{"formula": "amorphous Hf0.9Sn0.1O2/3C-SiC interface", "xc": "ML-r2SCAN with hybrid band edges", "remark": "a learned potential made the glass; this method failed a lab check", "conduction band offset (Hf0.9Sn0.1O2 minus 3C-SiC) [eV]": 1.9}
{"formula": "Ti3SiBi", "sg": "Pnma", "xc": "ML-r2SCAN", "estimated band gap Eg [eV]": 0.0}
{"formula": "ScTa3Ti3WN8", "sg": "P4mm", "case": "(110) facet", "xc": "ML-r2SCAN", "E_surf [J m⁻²]": 1.6}
{"formula": "R-3c NaNO3(0001) on P63/mmc MoTe2(0001)", "xc": "ML-r2SCAN+rVV10 with HSE06 band edges", "barrier height for holes going from NaNO3 to MoTe2 [eV]": -2.9}
{"formula": "cubic GaSb (110) deposited on tetragonal ZnP2 (001)", "xc": "ML-r2SCAN+rVV10 with HSE06 band edges", "barrier height for holes going from GaSb to ZnP2 [eV]": 1.0}
{"formula": "Zr3BC2", "sg": "Immm", "xc": "ML-PBEsol", "compression modulus [GPa]": 204}
{"formula": "RhBeGe", "sg": "I4mm", "xc": "ML-r2SCAN", "compression modulus [GPa]": 170}
{"formula": "a-TiO2-SiO2-Ta2O5 (27.5 mol% SiO2 and 5.8 mol% Ta2O5, balance TiO2)", "xc": "ML-r2SCAN+rVV10", "remark": "a learned potential made the glass", "density (d) [g/cm3]": 3.9}
{"formula": "F-43m ZnS(100) on P-4m2 Si3Ge(110) [diamond structure (100)], fit 2", "xc": "ML-r2SCAN+rVV10", "remark": "this method failed a lab check", "work of separation [J m⁻²]": 1.7}
{"formula": "orthorhombic perovskite YCoO3", "case": "(121) facet, from the bulk band edges", "xc": "ML-HSE06", "VBM depth below vacuum [eV]": 7.6}
{"formula": "Al2Ag3SeO4F7", "sg": "P-43m", "xc": "ML-r2SCAN", "remark": "without LO-TO splitting", "highest Γ-point phonon frequency [cm-1]": 908}
{"formula": "Y3Ag4Zn2", "sg": "C2/m", "xc": "ML-r2SCAN", "plasma energy ħω_p [eV]": 4.4}
{"formula": "Mo2SbS2", "sg": "C2/m", "case": "(20-1) facet", "xc": "ML-RPBE", "RPBE ΔE_ads(*N) [eV]": 0.8}
{"formula": "Mo2P4O15", "sg": "P21/c", "case": "neutral O vacancy, O-rich", "xc": "ML-r2SCAN", "formation enthalpy [eV]": 3.6}
{"formula": "HgCd2Te2Se", "sg": "Cmc21", "case": "substitutional N impurity at the Se site (N_Se), in the growth environment that most promotes this defect", "xc": "ML-r2SCAN+rVV10 with HSE06 band edges", "remark": "further charges may be stable", "ΔHf (EF = E_VBM + Eg/2) [eV]": 3.5}
{"formula": "CuAl2PN4", "sg": "Pmn21", "case": "N on P's site", "xc": "ML-r2SCAN with HSE06 band edges", "remark": "further charges may be stable", "E(+/0) - E_VBM [eV]": 1.1}